Machine-learning estimates for materials that may not exist.

[ML-DFT (r2SCAN)] Zr2ScGe in P4/mmm, no. 123: resistivity times mean free path along best axis = 13 ×10⁻¹⁶ Ω m²
[ML-DFT (r2SCAN)] Ti2TaMo in F-43m, no. 216: longitudinal sound speed = 4.7 km/s